At the ML-r²SCAN+U and HSE06 level, Si3O4 (space group P2, no. 3) shows an electronic permittivity of 3.4.